At the ML-r2SCAN+rVV10 level, C12H15SeO2 [P21] shows an electron effective mass of 6.8 m0.